Surrogate-model predictions

α-Al2O3, Sn_Al-V_Al complex by ML-estimated HSE06 (remark: shallow levels aren't counted) -> -2/-4 ionization level above the VBM 6.94 eV
monoclinic HfO2 (P21/c), vacancy on the Hf sublattice and the Y_Hf substitutional defect side by side by ML-predicted HSE06 (remark: shallow levels aren't counted) -> ε(-1/-3) above the valence band maximum 2.16 eV
4H-SiC (P63mc), Se on the C site beside an As_Si substitution by ML-predicted HSE06 (remark: shallow levels aren't counted) -> +1/0 charge-state transition energy above the VBM 3.04 eV
Hf0.5Zr0.5O2 in hafnia's polar orthorhombic form, with Hf and Zr in alternate (001) planes, B occupying one Hf site adjacent to Fe at a site normally held by Hf by surrogate HSE06 (remark: shallow levels aren't counted) -> location of ε(-1/-2) above the valence band edge 1.52 eV